Properties predicted by machine learning

## Ca5YHf2Mg3As11 [R3m]
ML-r²SCAN results
R_min at the reflectivity dip: 26 %

## Sr₄Ga₈SiAg₄Pt₃ [No. 25]
ML-r²SCAN results
lightness (L*): 83

## Sr₃Ca₂Ge₂N₆ [No. 15]
ML-r²SCAN results
r2SCAN-calculated gap in the absence of spin-orbit effects: 2.2 eV

## LiFe(CN)₃ [No. 148]
ML-r²SCAN results
bulk modulus −V(∂P/∂V): 42 GPa

## CaCuTi₂O₆ [No. 15]
ML-r2SCAN+U results
relative change in magnetic moment per unit volumetric strain, (dM/M)/(dV/V): 0.0

## Li₆La₃Al₄Rh₄ [No. 29]
ML-r²SCAN results
ρ_0λ product: 28 ×10⁻¹⁶ Ω m²

## YTaO₄ (yttrium orthotantalate) [No. 88]
ML-r²SCAN results
in-plane (ab) hole effective mass: 2.2 mₑ

## Y₄IrSn₂ [No. 12]
ML-r²SCAN results
K/G: 2.1

## Sc₂V [No. 12]
ML-r²SCAN results
average interband ε₂ between 800 and 2500 nm: 30

## KNaSnO3 [Cccm]
ML-r²SCAN results
cohesive energy E_c including the spin-orbit interaction: 4.1 eV/atom

## S₈CoNi₂Ru [No. 164]
ML-r²SCAN results
unscreened Drude plasma frequency ħω_p: 2.1 eV

## Ge₁₀F₉Cl₂O₃Zn [No. 2]
ML-r2SCAN+SOC results
spin-orbit-induced spin splitting in the valence band: 0.0 meV

## ZrAs₂O₇ (zirconium pyroarsenate) [No. 4]
ML-r²SCAN results
largest electromechanical coupling k_t²: 0.8 %

## TaTeS [No. 11]
ML-r2SCAN+rVV10 results
rms band velocity at the Fermi level: 4.6 ×10⁵ m/s

## Ca₄Fe₃Al₁₆ [No. 123]
ML-r²SCAN results
relative change in magnetic moment per unit volumetric strain, (dM/M)/(dV/V): 2.0

## K₃AsS₄ (potassium tetrathioarsenate) [No. 31], V_K[0]
ML-r²SCAN results
net magnetic moment of the vacancy supercell relative to the pristine supercell: 0.82 μB

## La13Y13Al6Ni4 [Pmc21]
ML-r²SCAN results
C66: 26 GPa

## Ga2NiSnAs4O16 [Cmc21]
ML-r²SCAN results
highest polar LO phonon frequency: 970 cm⁻¹

## Na₄C₂S₆ [No. 12]
ML-r²SCAN results
average LO phonon energy: 28 meV

## Sr₂CdMoO₆ [No. 87], V_Sr, under the most favorable growth conditions for the defect
ML-r2SCAN with HSE06 band edges results
remark: further charges may be stable
E_f(q = -1, E_F = E_VBM): 4.7 eV

## In₂TeS₄ [No. 87], (310) facet
ML-r2SCAN+rVV10 results
estimated E_g,surf: 1.7 eV

## Ag4(SO4)Te [P213]
ML-r²SCAN results
hole–LO-phonon Fröhlich coupling α_h: 4

## VNi₁₄Ga [No. 123]
ML-r²SCAN results
optical dielectric constant (real part, 633 nm): -14

## film of cubic GaN(111)B on cubic C(110)
ML-r2SCAN+rVV10 results
interfacial dipole energy: 0.2 eV